{"formula": "Na2InAlSe3S", "sg": "P1", "xc": "ML-DFT (r2SCAN)", "maximum longitudinal piezoelectric stress coefficient [C/m2]": 0.36}
{"formula": "Ac4Bi3PO13", "sg": "P1, #1", "xc": "ML-DFT (r2SCAN)", "maximum longitudinal piezoelectric stress coefficient [C/m2]": 1.63}
{"formula": "Na3BeAlSi2O8", "sg": "P21212, #18", "xc": "ML-DFT (r2SCAN)", "maximum longitudinal piezoelectric stress coefficient [C/m2]": 0.03}
{"formula": "Mg5Se4S", "sg": "P3m1, #156", "xc": "ML-DFT (r2SCAN)", "maximum longitudinal piezoelectric stress coefficient [C/m2]": 0.49}
{"formula": "Sr2SnO4", "sg": "P4122", "xc": "ML-DFT (r2SCAN)", "maximum longitudinal piezoelectric stress coefficient [C/m2]": 0.00}
{"formula": "YLiS2", "sg": "P3m1, #156", "xc": "ML-DFT (r2SCAN)", "maximum longitudinal piezoelectric stress coefficient [C/m2]": 0.42}
{"formula": "Ga2S3", "sg": "Cmc21, #36", "xc": "ML-r2SCAN+rVV10 and r2SCAN", "maximum longitudinal piezoelectric stress coefficient [C/m2]": 0.17}
{"formula": "Sr3ScMnCrO8", "sg": "Amm2, #38", "xc": "ML-r2SCAN+U and HSE06", "maximum longitudinal piezoelectric stress coefficient [C/m2]": 0.47}
{"formula": "Y4FeOS6", "sg": "P63mc, #186", "xc": "ML-r2SCAN and HSE06", "maximum longitudinal piezoelectric stress coefficient [C/m2]": 0.55}
{"formula": "CaMg2BiP", "sg": "P3m1", "xc": "ML-r2SCAN+rVV10 and r2SCAN", "maximum longitudinal piezoelectric stress coefficient [C/m2]": 0.11}
{"formula": "NdScCF2", "sg": "P3m1, #156", "xc": "ML-DFT (r2SCAN)", "maximum longitudinal piezoelectric stress coefficient [C/m2]": 1.20}
{"formula": "CaVO4", "sg": "I41md, #109", "xc": "ML-r2SCAN+U and HSE06", "maximum longitudinal piezoelectric stress coefficient [C/m2]": 0.79}
{"formula": "Mo2S5", "sg": "C2, #5", "xc": "ML-r2SCAN+rVV10 and r2SCAN", "maximum longitudinal piezoelectric stress coefficient [C/m2]": 0.23}
{"formula": "Mg2GeSnO6", "sg": "R3, #146", "xc": "ML-DFT (r2SCAN)", "maximum longitudinal piezoelectric stress coefficient [C/m2]": 0.63}
{"formula": "GdInCF2", "sg": "P21", "xc": "ML-DFT (r2SCAN)", "maximum longitudinal piezoelectric stress coefficient [C/m2]": 0.70}
{"formula": "Cu2Al2SeS3", "sg": "C2, #5", "xc": "ML-DFT (r2SCAN)", "maximum longitudinal piezoelectric stress coefficient [C/m2]": 0.16}
{"formula": "CoNbO4", "sg": "I41md, #109", "xc": "ML-DFT (r2SCAN)", "maximum longitudinal piezoelectric stress coefficient [C/m2]": 0.97}
{"formula": "SrCdGeSe4", "sg": "Ama2", "xc": "ML-r2SCAN+rVV10 and r2SCAN", "maximum longitudinal piezoelectric stress coefficient [C/m2]": 0.15}
{"formula": "CdAlON", "sg": "P1, #1", "xc": "ML-DFT (r2SCAN)", "maximum longitudinal piezoelectric stress coefficient [C/m2]": 1.23}
{"formula": "RbS3", "sg": "C2", "xc": "ML-r2SCAN+rVV10 and r2SCAN", "maximum longitudinal piezoelectric stress coefficient [C/m2]": 0.12}
{"formula": "VCu2TaS4", "sg": "P-42m, #111", "xc": "ML-DFT (r2SCAN)", "maximum longitudinal piezoelectric stress coefficient [C/m2]": 0.12}
{"formula": "MoOF3", "sg": "Cm, #8", "xc": "ML-r2SCAN+U+rVV10 and HSE06", "maximum longitudinal piezoelectric stress coefficient [C/m2]": 3.85}
{"formula": "LaSiGaO5", "sg": "P31, #144", "xc": "ML-DFT (r2SCAN)", "maximum longitudinal piezoelectric stress coefficient [C/m2]": 0.38}
{"formula": "KNbB2O6", "sg": "Pmn21, #31", "xc": "ML-DFT (r2SCAN)", "maximum longitudinal piezoelectric stress coefficient [C/m2]": 0.55}
{"formula": "Gd2Sn2O7", "sg": "P1, #1", "xc": "ML-r2SCAN and HSE06", "maximum longitudinal piezoelectric stress coefficient [C/m2]": 0.93}
{"formula": "BiHfSbO6", "sg": "P312, #149", "xc": "ML-DFT (r2SCAN)", "maximum longitudinal piezoelectric stress coefficient [C/m2]": 0.45}
{"formula": "Ca6Mg2SnRu3O16", "sg": "P4122, #91", "xc": "ML-DFT (r2SCAN)", "maximum longitudinal piezoelectric stress coefficient [C/m2]": 0.05}
{"formula": "GaTaO3", "sg": "C2", "xc": "ML-DFT (r2SCAN)", "maximum longitudinal piezoelectric stress coefficient [C/m2]": 1.26}
{"formula": "Sb2O2(MoO4)", "sg": "P21212", "xc": "ML-r2SCAN+rVV10 and r2SCAN", "maximum longitudinal piezoelectric stress coefficient [C/m2]": 0.30}
{"formula": "AgBe2InS4", "sg": "I-42m", "xc": "ML-DFT (r2SCAN)", "maximum longitudinal piezoelectric stress coefficient [C/m2]": 0.16}
{"formula": "Rh2O(SeO3)2", "sg": "P3, #143", "xc": "ML-r2SCAN+rVV10 and r2SCAN", "maximum longitudinal piezoelectric stress coefficient [C/m2]": 0.57}
{"formula": "BaCa7MnCd3Sb6P2", "sg": "Cmc21", "xc": "ML-r2SCAN+rVV10 and r2SCAN", "maximum longitudinal piezoelectric stress coefficient [C/m2]": 0.31}